formula, space group, theory, formation energy from the elements [eV atom⁻¹]
Cd₄ZnTe₅, R3m, ML-DFT-r2SCAN, -0.5
Ta8Pd8PtNb8N7, P-6m2, ML-DFT-r2SCAN, -0.8